ML-PBEsol gives the (001) surface of Y4Ti3SbRu9Rh in Pm a work function of 3.48 eV.

ML-r²SCAN+rVV10 predicts that Pt3Te4(0001) [R-3m] covered by Nb2B3(010) [Cmcm] (remark: this method failed a lab check) has a separation work of 2.35 J/m².

ML-r²SCAN gives Dy2Ni3B2Rh3 in R-3m, No. 166 an ωp of 3.14 eV.

ML-r²SCAN+U predicts that Li3Fe2Ni3Mo2O14 in P-1 (at 300 K) has an isotopically pure lattice thermal conductivity of 4.4 W/(m·K).

ML-r²SCAN predicts that LaIr2 in contact with AlGaN2(0001) has a specific interfacial energy of 1.28 J/m².

ML-r²SCAN with HSE06 band edges gives a Cu interstitial defect in indium oxide in R-3c, No. 167 (under the most favorable growth conditions for the defect) (remark: further charges may be stable) a midgap formation energy of 0.45 eV.

ML-r²SCAN gives Ti3Ga in contact with AlN(0001) a specific interfacial energy of 1.03 J/m².

ML-r²SCAN+rVV10 with HSE06 band edges gives As(0001) [R-3m]/Gd2O3(110) [Ia-3] (remark: this method failed a lab check; 4f levels left out) a φBn of 2.60 eV.

ML-r²SCAN+rVV10 predicts that antimony-tellurium glass (15 at.% Sb and 85 at.% Te) (remark: a learned potential made the glass) has a mass per unit volume of 5.86 g/cm^3.

ML-HSE06 on a learned potential's paths predicts that Sc diffusion via vacancies in scandium oxide in P-421c, No. 114 (ion charge: 3, path: the easiest) has a migration barrier Em of 1.72 eV.

ML-r²SCAN predicts that TlIn2Au3Se6 in R3m, No. 160 has a CBM effective mass of 0.29 m0.

ML-r²SCAN predicts that VCoIrGa in F-43m, No. 216 has an ωp of 1.28 eV.

ML-r²SCAN+rVV10 gives W-Nb-Hf-Al-O glass (cation ratio W:Nb:Hf:Al = 57:22:17:4) (remark: a learned potential made the glass) a modulus of elasticity of 45.7 GPa.

ML-r²SCAN+rVV10 gives P63/mmc Mg(0001) on P-4m2 AlInP2(100) [zincblende (110)], fit 3 (remark: this method failed a lab check) a separation work of 1.11 J/m².

ML-HSE06 gives LiTeS4 in R-3, No. 148 a predicted band gap of 1.03 eV.

ML-HSE06 + spin-orbit coupling predicts that Zn0.625Mg0.375O/Ga0.75Al0.25N on ZnO(0001) (remark: this method failed a lab check) has a band offset CBM(Al0.25Ga0.75N) − CBM(Mg0.375Zn0.625O) of 0.06 eV.